monoclinic CoRh2S4 (cobalt rhodium sulfide) (C2/m, No. 12) | ML-DFT (r2SCAN) | transverse contraction ratio: 0.269